Predictions of a model fitted to DFT for real and hypothetical materials (not calculations):

[ML-r²SCAN+rVV10 with HSE06 band edges] film of cubic CdSe (110) on tetragonal AcOCl (001): valence band discontinuity ΔE_v (positive if higher in CdSe) = 1.7 eV
[ML-r2SCAN meta-GGA] MoSc gate on amorphous HfO2, with 4.5 O/nm² at the interface (remark: a learned potential made the glass; this method failed a lab check): effective work function = 3.4 eV
[ML-r²SCAN+rVV10] amorphous Bi–Mg–O (28.7 at.% Bi, 14.1 at.% Mg and 57.2 at.% O) (remark: a learned potential made the glass): formation energy per atom (E_form) = -1.7 eV per atom
[ML-r²SCAN+rVV10] bilayer CoAlP2Se6 (remark: this method failed a lab check): work of separation = 0.27 J m-2
[ML-r2SCAN meta-GGA] amorphous Al–Ti–Ta–Si–O (14.2 at.% Al, 11.5 at.% Ti, 5.9 at.% Ta, 3.1 at.% Si and 65.3 at.% O) (remark: a learned potential made the glass): formation energy per atom (ΔE_f) = -3.0 eV per atom
[ML-r2SCAN meta-GGA] Hf [P6_3/mmc], Al at infinite dilution: heat of solution with respect to the pure elemental solute = -0.6 eV
[ML-r²SCAN+U] NiP2O7 [C2/c], at 300 K: lattice contribution to thermal conductivity in the isotopically pure limit = 7 W/mK
[ML-r2SCAN meta-GGA] film of ScPt3 on GaN (10-10): interface energy = 1.1 J m-2